In0.25Ga0.75As0.8125P0.1875/AlGaAs (6.25% Al) interface (substrate: Si0.59375Ge0.40625(001)) by ML-HSE06+SOC (remark: this method failed a lab check) → electron barrier from In0.25Ga0.75As0.8125P0.1875 into Al0.0625Ga0.9375As 0.17 eV
Hf2Ta2C3 (No. 164) by ML-DFT (PBEsol) → room-temperature resistivity 14.8 μΩ·cm
ordered ZnSiAs1.5P0.5 (No. 5), cobalt on the silicon site by ML-DD-RSH-CAM (remark: further charges may be stable) → E(0/+1) - E_VBM 0.09 eV
ordered Mg0.75Zn0.25Te (No. 121), nickel interstitial defect by an ML model of the study of a defect (r2SCAN, against HSE06's band edges) (remark: further charges may be stable) → ΔEf of the defect at midgap under optimal growth conditions for its formation 1.75 eV
diamond (001) covered by HfSi by ML-DFT (r2SCAN) → energy per unit interface area 3.61 J/m²
amorphous La39Mg31Nb30 oxynitride with 33% N by ML-r2SCAN+rVV10 (remark: a learned potential made the glass) → formation energy per atom -2.62 eV per atom
monolayer WSe2 on Rh(110) by ML-r2SCAN+rVV10 → energy per unit area to separate the interface into unrelaxed slabs 1.39 J/m²
1L Sb2Te3 contacted by As (01-12) by ML-r2SCAN+rVV10 with HSE06 band edges (remark: this method failed a lab check) → electron injection barrier -0.04 eV